Y₄CSb₂ (No. 139), neutral V(Y) defect, Y-rich limit by ML-r2SCAN => energy of formation 0.84 eV
Sr₄InNi₂Sn₇Rh₂ (No. 1), neutral V(Sn) defect, Sn-rich limit by ML-r2SCAN => energy of formation 1.39 eV
TaAlRh (P4/nmm), neutral Al vacancy, Al-rich by ML-r2SCAN => energy of formation 2.78 eV
HgMoAs2Se2 (P3m1), neutral As vacancy, As-rich by ML-r²SCAN+rVV10 => energy of formation 2.03 eV
HfNb₂AlC₂ (No. 6), neutral V(Al) defect, Al-rich limit by ML-r2SCAN => energy of formation 2.70 eV
Hf₅As₆O₂₅ (No. 146), neutral V(O) defect, O-rich limit by ML-r2SCAN => energy of formation 2.33 eV
HfAl₆Au₁₅ (No. 166), neutral V(Al) defect, Al-rich limit by ML-r2SCAN => energy of formation 1.01 eV
NiBi₅ (No. 65), neutral V(Ni) defect, Ni-rich limit by ML-r2SCAN => energy of formation 0.17 eV
TbBiTe3 (R3m), neutral Te vacancy, Te-rich by ML-r²SCAN+rVV10 => energy of formation 2.13 eV
Sn2Cu (I4/mmm), neutral Sn vacancy, Sn-rich by ML-r2SCAN => energy of formation 0.24 eV
TaON (C2/m), neutral N vacancy, N-rich by ML-r2SCAN => energy of formation 3.64 eV
CdU₂O₇ (No. 14), neutral V(Cd) defect, Cd-rich limit by ML-r2SCAN => energy of formation 5.25 eV
Nb3Se4 (Cmc21), neutral Nb vacancy, Nb-rich by ML-r2SCAN => energy of formation 1.43 eV
NaIO3 (R3m), neutral O vacancy, O-rich by ML-r2SCAN => energy of formation 1.62 eV
Mg₂Sr₁₃ (No. 2), neutral V(Mg) defect, Mg-rich limit by ML-r2SCAN => energy of formation 0.43 eV
Mo₆ZnGa₃Ir₂ (No. 155), neutral V(Ir) defect, Ir-rich limit by ML-r2SCAN => energy of formation 2.61 eV
TaFe₄Ag₅ (No. 123), neutral V(Ag) defect, Ag-rich limit by ML-r2SCAN => energy of formation 0.83 eV
CaAg₂Te₂ (No. 164), neutral V(Te) defect, Te-rich limit by ML-r2SCAN => energy of formation 2.25 eV
Rh₄GaSi₃ (No. 146), neutral V(Rh) defect, Rh-rich limit by ML-r2SCAN => energy of formation 1.50 eV
L12-ordered CoPd₃, neutral V(Pd) defect, Pd-rich limit by ML-r2SCAN => energy of formation 1.32 eV
vanadium ditelluride (No. 12), neutral v(Te) defect, Te-rich limit by ML-r²SCAN+rVV10 => energy of formation 1.31 eV
PbTiO4 (I41/a), neutral O vacancy, O-rich by ML-r2SCAN => energy of formation 1.48 eV
Be3SiB2 (Pn-3m), neutral B vacancy, B-rich by ML-r2SCAN => energy of formation 1.65 eV
CaBi₂TiO₆ (No. 146), neutral V(Ti) defect, Ti-rich limit by ML-r2SCAN => energy of formation 12.11 eV
FeCuAs₄P₄ (No. 220), neutral V(P) defect, P-rich limit by ML-r2SCAN => energy of formation 1.47 eV
CsBa3Ir6O19 (R3), neutral O vacancy, O-rich by ML-r2SCAN => energy of formation 0.28 eV
Ag₃BTe₃ (No. 148), neutral V(Te) defect, Te-rich limit by ML-r²SCAN+rVV10 => energy of formation 1.81 eV
Sr₅Ta₂O₉(O₂) (No. 15), neutral V(Ta) defect, Ta-rich limit by ML-r2SCAN => energy of formation 15.22 eV
Ba₂ZnTeO₆ (No. 225), neutral V(O) defect, O-rich limit by ML-r2SCAN => energy of formation 2.98 eV
Ga₄CuAg₂Ru (No. 156), neutral V(Ga) defect, Ga-rich limit by ML-r2SCAN => energy of formation 0.60 eV
LiVN₂ (No. 62), neutral v(N) defect, N-rich limit by ML-r2SCAN => energy of formation 1.39 eV
LiPbN3O9 (P-1), neutral N vacancy, N-rich by ML-r2SCAN => energy of formation 2.27 eV